Estimated by a model fitted to DFT

fluorite-type CaF2, S_{i} migration, +2 charge state | ML-predicted r2SCAN | migration barrier: 1.35 eV
3C-SiC, vacancy-mediated Na diffusion on the Si sublattice, +1 charge state | ML-r2SCAN | migration barrier: 5.54 eV
GaN, Ni_{i} migration, +1 charge state | estimated r2SCAN | migration barrier: 0.82 eV
zinc-blende BN, vacancy-mediated I diffusion on the N sublattice, +1 charge state | surrogate r2SCAN | migration barrier: 7.73 eV
tetragonal ZrO2, vacancy-mediated Sr diffusion on the Zr sublattice, -6 charge state | estimated HSE06 | migration barrier: 3.03 eV
Si, I_{i} migration, +1 charge state | ML-predicted r2SCAN | migration barrier: 1.75 eV
hexagonal La2O3, vacancy-mediated I diffusion on the O sublattice, -1 charge state | ML-r2SCAN | migration barrier: 3.12 eV
Y2O3 (space group Ia-3), Na migration by the interstitial mechanism, bixbyite, charge +1 | estimated HSE06 | migration barrier: 1.33 eV
cuprite Cu2O, S_{i} migration, -2 charge state | ML-predicted r2SCAN | migration barrier: 0.38 eV
tetragonal SnO, W_{i} migration, +1 charge state | estimated HSE06 | migration barrier: 1.21 eV
CdTe, W_{i} migration, +4 charge state | ML-HSE06 | migration barrier: 1.43 eV
zinc-blende BAs, Ta_{i} migration, neutral | ML-r2SCAN | migration barrier: 2.63 eV